A fitted model's guesses for materials that may not exist (not first-principles results).

When monolayer SnSe on Os(0001) is calculated with ML-r²SCAN+rVV10 with HSE06 band edges (remark: this method failed a lab check), the Φ_Bn is 0.72 eV.

We ran ML-r²SCAN+rVV10 with HSE06 band edges on monolayer MoSSe (S side down) on RhTe2 (remark: this method failed a lab check) and found that its Φ_Bn is 0.59 eV.

We ran ML-r²SCAN+rVV10 with HSE06 band edges on the Fe (110)/BiOCl monolayer contact (remark: this method failed a lab check) and found that its Φ_Bn is -0.40 eV.

When monolayer h-BN on NbS2 is calculated with ML-r²SCAN+rVV10 with HSE06 band edges (remark: this method failed a lab check), the Φ_Bn is 3.93 eV.

We ran ML-r²SCAN+rVV10 with HSE06 band edges on monolayer α-In2Se3 (octahedral In down) on W(110) (remark: this method failed a lab check) and found that its Φ_Bn is 0.22 eV.

We ran ML-r²SCAN+rVV10 with HSE06 band edges on the Ag (111)/ZrNCl monolayer contact (remark: this method failed a lab check) and found that its Φ_Bn is 0.12 eV.

When the Ti2CCl2/ZrNCl monolayer contact is calculated with ML-r²SCAN+rVV10 with HSE06 band edges (remark: this method failed a lab check), the Φ_Bn is 0.27 eV.

When the Cd (10-10)/phosphorene monolayer contact is calculated with ML-r²SCAN+rVV10 with HSE06 band edges (remark: this method failed a lab check), the Φ_Bn is 0.32 eV.